Estimates for ideal, clean interfaces

TmIn3(111) deposited on Ti3AlN(110); ML-estimated r²SCAN+rVV10; work of separation 3.08 J/m^2
CoAl(100) deposited on TlBiS2(01-12); ML-estimated r²SCAN+rVV10 (remark: this method failed a lab check: work of separation); work of separation 2.97 J/m^2